compound, symmetry, method, B0 [GPa]
TePb2Au5O14, P21/m, ML-r2SCAN+rVV10, 82
Li4CaP2, R-3m, ML-r²SCAN, 47
Cd2In8H13C9Cl5, Ima2, ML-r2SCAN+rVV10, 26
ScTiNbB6 (scandium titanium niobium boride), P6_3/mmc, ML-r²SCAN, 253
K2MgTiO4, Pmn21, ML-r2SCAN+U, 54
I2 Mo1 O2, Cc, ML-r²SCAN, 20
Ni2PdGe4 (nickel palladium germanide), R-3m, ML-r²SCAN, 135
As1 Co4 P3 S12, Pmmn, ML-r²SCAN, 34